Neither calculated nor measured, every value below is a machine-learned model's estimate of what the named method would find. Some random noise has been added.

Within the surrogate HSE06 approximation, the neutral complex binding energy for one Pt atom in an interstitial position directly beside a single N interstitial in BeO (P63mc) takes the value about 6.8 eV.
The surrogate HSE06 prediction for the neutral-pair binding energy (positive when the pair is more stable than its separate neutral parts) of Te substituting for O next to the As_Al substitutional defect in α-Al2O3 is about 1.0 eV.
Method: surrogate HSE06; property: binding energy (energy released when two neutral defects form a neutral pair); structure: Ta at an interstitial site immediately neighbouring the In-on-Zn substitution in zinc-blende ZnSe; value: 0.7 eV.
As for Sb on the C sublattice immediately neighbouring an extra Hf atom between lattice sites in SiC (F-43m) (remark: all defects neutral), the pairwise binding energy with surrogate HSE06 comes out at about 0.42 eV.
The surrogate HSE06 pairwise binding energy for a defect pair in bulk 2H-WS2 with Cl occupying one S site next to one vanadium atom in place of a host W atom (remark: all defects neutral) is 1.6 eV.
[surrogate HSE06] The defect-defect binding energy for the Sb_O substitutional defect as a nearest neighbour of the Sr-on-Y substitution in bixbyite Y2O3 (remark: all defects neutral) is 1.57 eV.
